Estimated by a model fitted to DFT

Formula & Functional & Remark & W_sep [J/m2] \\
\hline
YPo(100) on an Au(111) substrate & ML-predicted r²SCAN+rVV10 & - & 2 \\
MoP2(021) on an Ag(110) substrate & ML-predicted r²SCAN+rVV10 & - & 1.8 \\
Cmcm NbB(010) on Pna21 ZnSiN2(010) & ML-predicted r²SCAN+rVV10 & this method failed a lab check: work of separation & 3.1 \\
Fddd Ag2SeO4(001) on P-3m1 MgBr2(0001) & ML-predicted r²SCAN+rVV10 & - & 0.2 \\
Li(110) on O-ended PtCoO2(0001) (delafossite structure) & ML-predicted r²SCAN+rVV10 & this method has passed no lab check, and failed one on pairs that react & 5.2 \\
SrCO3(001) on a Ba3MgNb2O9(0001) substrate & ML-predicted r²SCAN+rVV10 & - & 1.6 \\
P4/mmm FeNi(001) on Cmcm MgTi2O5(110) & ML-predicted r²SCAN+rVV10 & this method failed a lab check: work of separation & 1.5 \\
Ga(010) on GeO2(110) (rutile structure) & ML-predicted r²SCAN+rVV10 & this method failed a lab check: a work of adhesion's change between two substrates & 1.5 \\